Estimates, from a fitted model

Columns: ML-estimated C12 [GPa]; ML-estimated Debye temperature [K]
Al2Hf2Se7 = 20.2 202
CaNaF3 (Pm-3m) = 27.5 461
Fe5.7Ni1.3 = 130 419
AlMnHf2 = 78 278
Mg3Ga2Si3O12 = 110 696
HfAl0.66Zn2.34 = 72 327
LiBrO3 = 19.1 322
CeYb4S8 = 33.5 274
GeNi4Bi = 124 274
LuSbO4 (P3121) = 86 395
Ta0.828SbN0.092 = 68 238
KCl0.32Br0.68 = 6.7 185
TiTe2O8 (P213) = 47.8 447
In2.085Se0.45S2.55 = 37.9 232
TiGe = 92 473
Mg0.61Cd0.39 = 32.4 266
Cs2NaH6N3 = 11.5 224
Cs4HfI8 = 7.0 97.6
Mo0.84Hf0.16 = 157 377
AgP = 43.5 235
Pb3SrTa2O9 (Pm-3m) = 70 321
WFeNb = 153 372
Fe0.9Cr0.1 (Im-3m) = 101 445
PdCu2Ga = 132 309
Rb2SeBr6 (Fm-3m) = 11.9 138
SnAs2O7 = 49.6 411
RbCd0.8Zn0.2F3 = 40.2 311
Mo5SiAs2 = 155 434
Nb0.85Zr0.15Si2 = 89 658
ZrAlF2 = 62 429